{"compound": "AgAsRb2 (021)", "space_group": "Cmme, no. 67", "method": "ML-r²SCAN+rVV10", "ionization potential (IP) [eV]": 2.01}
{"compound": "Te3Y2", "space_group": "Imm2, no. 44", "method": "ML-r²SCAN and r²SCAN+rVV10", "static dielectric constant ε0": 15.2}
{"compound": "As2MnS4", "space_group": "P1, no. 1", "method": "ML-r²SCAN and r²SCAN+rVV10", "static dielectric constant ε0": 13.7}
{"compound": "NbRh6Zn5", "space_group": "Cmmm", "method": "ML-r²SCAN", "ħω_p [eV]": 4.12}
{"compound": "Sc3Ni2Ga4Br", "space_group": "P-6", "method": "ML-r²SCAN", "predicted band gap [eV]": 0.00}
{"compound": "amorphous ZrO2–GeO2–Y2O3–Sc2O3 (71.2 mol% ZrO2, 15.8 mol% GeO2, 6.8 mol% Y2O3, 6.2 mol% Sc2O3)", "method": "ML-r²SCAN", "remark": "a learned potential made the glass", "static k value": 20.2}
{"compound": "interface of aluminum antimonide with Cd0.8125Zn0.1875S, strained to GaSb (001)", "method": "ML-HSE06 + spin-orbit coupling", "remark": "this method failed a lab check", "hole barrier from the first layer into the second layer [eV]": 1.45}
{"compound": "(NbH4)2Cd3(SeO4)3(OH)2·2H2O", "space_group": "Cmc21", "method": "ML-r²SCAN+rVV10", "hole eff. mass [m0]": 7.9}